SrZnTaN₃ (Cc, No. 9) / ML-HSE / formation energy: -0.91 eV per atom
NaMnV2 (P-3m1) / ML-r²SCAN / formation energy: 0.20 eV per atom